# Surrogate-model predictions for real and hypothetical materials

| Compound | Space group | System | Functional | Remark | Result |
|---|---|---|---|---|---|
| lanthana | Ia-3 | Te substituting for O (TeO), Δμ at the growth limit of lowest defect ΔH$_{f}$ | ML-r2SCAN with HSE06 band edges | further charges may be stable | defect formation enthalpy with the Fermi energy at midgap 2.53 eV |
| MgTe | P6422 | interstitial H | an ML model of the study of a defect (r2SCAN+rVV10, against HSE06's band edges) | further charges may be stable | defect formation energy at mid-gap under the most favorable growth conditions 1.71 eV |
| barium selenide | Fm-3m | Cl substituting for Se (ClSe), Δμ at the growth limit of lowest defect ΔH$_{f}$ | ML-r2SCAN+rVV10 with HSE06 band edges | further charges may be stable | defect formation enthalpy with the Fermi energy at midgap -1.20 eV |
| ordered MgTe$_{0.5}$Se$_{0.5}$ | R3m | Ge substituting for Se (GeSe) | an ML model of the study of a defect (r2SCAN+rVV10, against HSE06's band edges) | further charges may be stable | defect formation energy at mid-gap under the most favorable growth conditions 2.40 eV |
| boron nitride | F-43m | Al substituting for B (AlB) | an ML model of the study of a defect (r2SCAN, against HSE06's band edges) | further charges may be stable | defect formation energy at mid-gap under the most favorable growth conditions 3.80 eV |
| selenium | P3$_{1}$21 | H at a substitutional site (HSe), Δμ at the growth limit of lowest defect ΔH$_{f}$ | ML-r2SCAN+rVV10 with HSE06 band edges | further charges may be stable | defect formation enthalpy with the Fermi energy at midgap 1.58 eV |
| Mg$_{3}$NiS$_{16}$Sc$_{8}$ | R32 | Sc vacancy (VSc), Δμ at the growth limit of lowest defect ΔH$_{f}$ | ML-r2SCAN with HSE06 band edges | further charges may be stable | defect formation enthalpy with the Fermi energy at midgap 2.15 eV |
| BiLaO$_{7}$Ti$_{2}$ | P1 | Bi vacancy (VBi), Δμ at the growth limit of lowest defect ΔH$_{f}$ | ML-r2SCAN with HSE06 band edges | further charges may be stable | defect formation enthalpy with the Fermi energy at midgap 1.07 eV |
| AlGaO$_{3}$ | P2$_{1}$/m | Ga vacancy (VGa), Δμ at the growth limit of lowest defect ΔH$_{f}$ | ML-r2SCAN with HSE06 band edges | further charges may be stable | defect formation enthalpy with the Fermi energy at midgap 4.59 eV |
| Be$_{2}$S$_{3}$Zn | Cc | S on the Zn site (SZn), Δμ at the growth limit of lowest defect ΔH$_{f}$ | ML-r2SCAN with HSE06 band edges | further charges may be stable | defect formation enthalpy with the Fermi energy at midgap 2.83 eV |
| polar orthorhombic zirconium dioxide | - | Fe substituting for Zr (FeZr) | an ML model of the study of a defect (r2SCAN, against HSE06's band edges) | further charges may be stable | defect formation energy at mid-gap under the most favorable growth conditions 0.72 eV |
| GaTa3N6 | P-1 | P on Ga's site, in the growth that favours it most | ML-r2SCAN with HSE06 band edges | further charges may be stable | defect formation enthalpy with the Fermi energy at midgap -0.46 eV |
| CuRhO2 | R-3m | Mg on Cu's site, in the growth that favours it most | ML-r2SCAN with HSE06 band edges | further charges may be stable | defect formation enthalpy with the Fermi energy at midgap 2.39 eV |
| As2Se3 | P21/c | Bi on As's site, in the growth that favours it most | ML-r2SCAN+rVV10 with HSE06 band edges | further charges may be stable | defect formation enthalpy with the Fermi energy at midgap 0.33 eV |
| BiCa$_{3}$I$_{3}$ | Pm-3m | At in an interstitial position (At$_{\mathrm{i}}$) | an ML model of the study of a defect (r2SCAN+rVV10, against HSE06's band edges) | further charges may be stable | defect formation energy at mid-gap under the most favorable growth conditions 2.22 eV |
| ordered Mg$_{0.125}$Cd$_{0.875}$Te | F-43m | Li substituting for Cd (LiCd), Δμ at the growth limit of lowest defect ΔH$_{f}$ | ML-r2SCAN+rVV10 with HSE06 band edges | further charges may be stable | defect formation enthalpy with the Fermi energy at midgap 0.20 eV |
| SrMgSbF | P4/nmm | interstitial H, in the growth that favours it most | ML-r2SCAN with HSE06 band edges | further charges may be stable | defect formation enthalpy with the Fermi energy at midgap 1.63 eV |
| yttrium sulfide fluoride | P4/nmm | O substituting for F (OF), Δμ at the growth limit of lowest defect ΔH$_{f}$ | ML-r2SCAN with HSE06 band edges | further charges may be stable | defect formation enthalpy with the Fermi energy at midgap 0.36 eV |
| barium hexafluorohafnate | Cmme | Al substituting for Hf (AlHf), Δμ at the growth limit of lowest defect ΔH$_{f}$ | ML-r2SCAN with HSE06 band edges | further charges may be stable | defect formation enthalpy with the Fermi energy at midgap 0.07 eV |
| alpha-germanium(IV) nitride | - | Bi substituting for Ge (BiGe) | an ML model of the study of a defect (r2SCAN, against HSE06's band edges, with one trapped carrier's self-interaction removed) | further charges may be stable | defect formation energy at mid-gap under the most favorable growth conditions 3.59 eV |
| N$_{2}$Sr$_{2}$Zn | I4/mmm | La substituting for Sr (LaSr), Δμ at the growth limit of lowest defect ΔH$_{f}$ | ML-r2SCAN with HSE06 band edges | further charges may be stable | defect formation enthalpy with the Fermi energy at midgap -0.32 eV |
| magnesium cyanamide | P6$_{3}$/mmc | Ca in an interstitial position (Ca$_{\mathrm{i}}$), Δμ at the growth limit of lowest defect ΔH$_{f}$ | ML-r2SCAN with HSE06 band edges | further charges may be stable | defect formation enthalpy with the Fermi energy at midgap 4.66 eV |
| ZnAl2Se4 | I-42m | interstitial H | an ML model of the study of a defect (r2SCAN, against HSE06's band edges) | further charges may be stable | defect formation energy at mid-gap under the most favorable growth conditions 1.81 eV |
| GeRu | P2$_{1}$3 | Bi substituting for Ge (BiGe), Δμ at the growth limit of lowest defect ΔH$_{f}$ | ML-r2SCAN with HSE06 band edges | further charges may be stable | defect formation enthalpy with the Fermi energy at midgap 1.63 eV |
| As$_{4}$K$_{2}$SiZn$_{3}$ | Ibam | Cl in an interstitial position (Cl$_{\mathrm{i}}$) | an ML model of the study of a defect (r2SCAN+rVV10, against HSE06's band edges) | further charges may be stable | defect formation energy at mid-gap under the most favorable growth conditions 2.19 eV |
| beryllium diphosphide | C2/c | O substituting for P (OP), Δμ at the growth limit of lowest defect ΔH$_{f}$ | ML-r2SCAN with HSE06 band edges | further charges may be stable | defect formation enthalpy with the Fermi energy at midgap 3.47 eV |
| Li4MgN2 | R-3m | Li vacancy, in the growth that favours it most | ML-r2SCAN with HSE06 band edges | further charges may be stable | defect formation enthalpy with the Fermi energy at midgap 0.67 eV |
| InPS$_{4}$ | I-4 | Sn substituting for In (SnIn), Δμ at the growth limit of lowest defect ΔH$_{f}$ | ML-r2SCAN with HSE06 band edges | further charges may be stable | defect formation enthalpy with the Fermi energy at midgap 0.69 eV |
| Mg$_{5}$N$_{6}$Si$_{2}$ | C2/c | Nb substituting for Si (NbSi) | an ML model of the study of a defect (r2SCAN, against HSE06's band edges) | further charges may be stable | defect formation energy at mid-gap under the most favorable growth conditions 1.43 eV |
| In2O(PO4) | P-1 | interstitial H, in the growth that favours it most | ML-r2SCAN with HSE06 band edges | further charges may be stable | defect formation enthalpy with the Fermi energy at midgap 0.59 eV |
| Ba2ZnSi2O7 | C2/c | interstitial H, in the growth that favours it most | ML-r2SCAN with HSE06 band edges | further charges may be stable | defect formation enthalpy with the Fermi energy at midgap 1.13 eV |
| Al$_{6}$Cd$_{2}$S$_{15}$Te$_{3}$Zn$_{7}$ | Imm2 | N substituting for Te (NTe), Δμ at the growth limit of lowest defect ΔH$_{f}$ | ML-r2SCAN+rVV10 with HSE06 band edges | further charges may be stable | defect formation enthalpy with the Fermi energy at midgap 2.06 eV |